{"compound": "glassy Ti0.6Si0.4O2", "method": "ML-r2SCAN", "remark": "a learned potential made the glass", "formation energy [eV/atom]": -2.9}
{"compound": "amorphous Si18Ge9Se73", "method": "ML-r2SCAN+D3", "remark": "a learned potential made the glass", "formation energy [eV/atom]": -0.3}
{"compound": "amorphous As60Sr40 oxide", "method": "ML-r2SCAN", "remark": "a learned potential made the glass", "formation energy [eV/atom]": -2.4}
{"compound": "glassy Ge0.32Sb0.13Se0.55", "method": "ML-r2SCAN+D3", "remark": "a learned potential made the glass", "formation energy [eV/atom]": -0.1}
{"compound": "amorphous As44Al29Sc27 oxide", "method": "ML-r2SCAN", "remark": "a learned potential made the glass", "formation energy [eV/atom]": -2.7}
{"compound": "glassy SiYOxNy (Si:Y = 63:37, O:N = 76:24)", "method": "ML-r2SCAN", "remark": "a learned potential made the glass", "formation energy [eV/atom]": -2.8}
{"compound": "amorphous Ge18Si39Te43", "method": "ML-r2SCAN+D3", "remark": "a learned potential made the glass", "formation energy [eV/atom]": 0.0}
{"compound": "glassy Ge0.07Se0.23S0.7", "method": "ML-r2SCAN+D3", "remark": "a learned potential made the glass", "formation energy [eV/atom]": 0.0}
{"compound": "glassy Si0.18Te0.61Se0.21", "method": "ML-r2SCAN+D3", "remark": "a learned potential made the glass", "formation energy [eV/atom]": -0.1}
{"compound": "glassy Si0.48Sc0.24La0.16Ti0.12O1.8", "method": "ML-r2SCAN", "remark": "a learned potential made the glass", "formation energy [eV/atom]": -3.3}
{"compound": "glassy Ge0.2As0.14Se0.66", "method": "ML-r2SCAN+D3", "remark": "a learned potential made the glass", "formation energy [eV/atom]": -0.1}
{"compound": "glassy As0.26Sb0.02Se0.52S0.2", "method": "ML-r2SCAN+D3", "remark": "a learned potential made the glass", "formation energy [eV/atom]": 0.0}
{"compound": "glassy Al0.36La0.35Si0.29O1.645", "method": "ML-r2SCAN", "remark": "a learned potential made the glass", "formation energy [eV/atom]": -3.3}
{"compound": "glassy Si0.55La0.34Y0.11O1.775", "method": "ML-r2SCAN", "remark": "a learned potential made the glass", "formation energy [eV/atom]": -3.3}
{"compound": "amorphous Si96Al4 oxynitride with 31% N", "method": "ML-r2SCAN", "remark": "a learned potential made the glass", "formation energy [eV/atom]": -2.2}
{"compound": "glassy La0.19Ga0.06Se0.75", "method": "ML-r2SCAN+D3", "remark": "a learned potential made the glass", "formation energy [eV/atom]": -0.7}